Surrogate-model predictions

| Formula | Space group | System | Theory | Remark | Result |
|---|---|---|---|---|---|
| monoclinic HfO₂ | P2₁/c, #14 | Be_Hf-Sr_Hf pair | ML-predicted HSE06 | shallow levels aren't counted | transition level above valence band (-2/-4) 2.41 eV |
| monoclinic ZrO2 | P21/c | Se on O's site next to a vacancy of O | surrogate HSE06 | - | binding energy (positive if they attract) (Se_O(0) + v_O(+1) → Se_O–v_O(+1)) 0.71 eV |
| α-Al₂O₃ | R-3c, #167 | La_Al-Crᵢ pair | estimated HSE06 | - | binding energy (positive if they attract) (Fermi level at the valence band's top) -0.65 eV |
| monoclinic Ga₂O₃ | - | pair made of a Mo-for-Ga substitution and interstitial vanadium | ML-HSE06 | - | binding energy (positive if they attract) (between neutral defects) 0.7 eV |